Task: estimate the ML-DFT-r2SCAN result for In1 Mo2 N1 (space group P4/mmm).
Answer: E_form -0.07 eV per atom

Q: What does ML-DFT-r2SCAN give for Ge3 O3 Te23 (space group R-3m)?
A: The E_form is -0.14 eV per atom.

Task: estimate the ML-HSE06 + spin-orbit coupling result for the In0.375Ga0.625N/In0.1875Al0.1875Ga0.625N interface (substrate: GaN(10−10)) (remark: this method failed a lab check).
Answer: conduction-band offset (In0.1875Al0.1875Ga0.625N minus In0.375Ga0.625N) 0.59 eV

Task: estimate the ML-DFT-r2SCAN result for the (101) face of Sr2Ge (distrontium germanide) (space group Pnma).
Answer: VBM depth below vacuum 2.57 eV

Task: estimate the ML-r2SCAN+rVV10 with HSE06 band edges result for the CsCl-type YbPd(111)/orthorhombic Ag3PS4(010) contact, fit 2 (remark: this method failed a lab check).
Answer: Schottky barrier Φn 0.89 eV

Q: What does ML-r2SCAN+rVV10 with HSE06 band edges give for Fm-3m Rb2SnCl6(111) on Fm-3m Cs2TeCl6(111)?
A: The valence-band offset (Rb2SnCl6 minus Cs2TeCl6) is -1.36 eV.

Q: What does ML-r2SCAN+rVV10 with HSE06 band edges give for F-43m ZnSe(100) on R-3m LiRhO2(0001), fit 2?
A: The valence-band offset (ZnSe minus LiRhO2) is 0.68 eV.

Task: estimate the ML-DFT-r2SCAN result for the interface between largely disordered Zr3Pt and amorphous HfO2, with 4.5 O/nm² at the interface (remark: a learned potential made the glass; this method failed a lab check).
Answer: Φm,eff 3.60 eV

Task: estimate the ML-r2SCAN with HSE06 band edges result for Pd5B2 on Si(001), with segregated B (remark: this method failed a lab check).
Answer: Schottky barrier Φn 0.70 eV

Q: What does ML-r2SCAN+rVV10 give for the Sn(100)–1L MoSi2N4 interface?
A: The ideal work of separation (unrelaxed) is 0.32 J m⁻².

Task: estimate the ML-r2SCAN with HSE06's shift result for amorphous aluminum zirconium lanthanum oxide (Al0.52Zr0.26La0.22O1.63) (remark: a learned potential made the glass; this method failed a lab check).
Answer: predicted optical band gap (Tauc) 5.59 eV

Task: estimate the ML-DFT-r2SCAN result for Cu5 Ge3 (space group C2/c).
Answer: unscreened plasma frequency 5.79 eV

Q: What does ML-r2SCAN+rVV10 give for the Ga(010)–W-terminated tungsten carbide-structured WC(0001) interface (remark: this method failed a lab check)?
A: The ideal work of separation is 3.43 J m⁻².

Q: What does ML-DFT-r2SCAN give for Cs1 Li3 S2 (space group C2/m)?
A: The predicted E_gap is 3.52 eV.

Q: What does ML-r2SCAN+rVV10 give for the Ir(111)–WSi-terminated W5Si3-structured W5Si3(110) interface (remark: this method failed a lab check)?
A: The ideal work of separation is 5.49 J m⁻².

Q: What does ML-r2SCAN+rVV10 with HSE06 band edges give for the orthorhombic PdSi(011)/rhombohedral BaSnF6(01-12) contact (remark: this method failed a lab check)?
A: The Schottky barrier Φn is 1.06 eV.